Machine-learning estimates, not calculations

Compound, Space group, Case, Theory, Result
rhombohedral LaAlO3, No. 167, hafnium–titanium complex (Hf_{La}–Ti_{La}), surrogate hybrid DFT (HSE06), binding energy (positive if they attract) (Hf_La(+1) + Ti_La(0) → Hf_La–Ti_La(+1)) 0.17 eV
baddeleyite-type HfO2, -, lanthanum–chromium complex (La_{Hf}–Cr_{i}), ML-predicted hybrid DFT (HSE06), binding energy (positive if they attract) (La_Hf(-1) + Cr_i(+4) → La_Hf–Cr_i(+3)) 1.23 eV
corundum (Al2O3), -, phosphorus–iron complex (P_{O}–Fe_{i}), estimated hybrid DFT (HSE06), binding energy (positive if they attract) (Fermi level at the valence band's top) -3.21 eV
beta-Ga2O3, C2/m, C on O's site next to W on Ga's site, ML-predicted hybrid DFT (HSE06), binding energy (positive if they attract) (C_O(0) + W_Ga(+1) → C_O–W_Ga(+1)) 1.15 eV
anatase (TiO2), -, manganese–titanium complex (Mn_{Ti}–Ti_{i}), estimated hybrid DFT (HSE06), binding energy (positive if they attract) (Fermi level at the host's own trapped hole's level) -0.87 eV
ordered Hf0.5Zr0.5O2, No. 7, "boron–lanthanum complex (B_{Zr}–La_{Hf}), alloy in an ordered configuration", estimated hybrid DFT (HSE06), binding energy (positive if they attract) (B_Zr(+1) + La_Hf(+1) → B_Zr–La_Hf(+2)) 1.63 eV
GaAs, -, scandium–fluorine complex (Sc_{Ga}–F_{i}), surrogate hybrid DFT (HSE06), binding energy (positive if they attract) (Sc_Ga(0) + F_i(+1) → Sc_Ga–F_i(+1)) 0.35 eV
monoclinic ZrO2, -, silicon–fluorine complex (Si_{O}–F_{i}), ML-hybrid DFT (HSE06), binding energy (positive if they attract) (Si_O(0) + F_i(-1) → Si_O–F_i(-1)) 1.36 eV